Machine-learning estimates, not calculations

crystal & space group & case & method & remark & result \\
\hline
α-Al2O3 & R-3c & Mg on Al's site next to Mg on Al's site & estimated hybrid DFT (HSE06) & shallow levels aren't counted & transition level ε(2-/-) measured from the VBM 1.44 eV \\
4H-SiC & - & C-vacancy-assisted migration of C-site Nb, charge state -1 & estimated DFT (r2SCAN) & - & migration barrier 4.75 eV \\
monoclinic HfO2 & P21/c & Cu on Hf's site next to Sc on Hf's site & ML-estimated hybrid DFT (HSE06) & shallow levels aren't counted & transition level ε(2-/-) measured from the VBM 1.37 eV \\
GaN & - & Ni(i)-Ca(Ga) pair & ML-predicted hybrid DFT (HSE06) & - & complex binding energy (isolated defects minus complex) for (Ca(Ga)–Ni(i))′ from Ca(Ga)′ + Ni(i)^× 0.33 eV \\
AlN & - & Re(i) diffusion, charge state +1 & estimated hybrid DFT (HSE06) & - & migration barrier 2.35 eV \\